Values estimated by a neural network for materials that may not exist (not calculations).

compound & symmetry & functional & predicted band gap [eV] \\
\hline
K12Th3ScSbO16 & P42/mnm, No. 136 & ML-HSE06 & 3.53 \\
Mn3Al2O8 & C2/m, No. 12 & ML-HSE06 & 2.44 \\
Sr2RuN2 & I4/mmm, No. 139 & ML-HSE06 & 0.04 \\
BaLaScTiO6 & C2/m, No. 12 & ML-HSE06 & 4.20 \\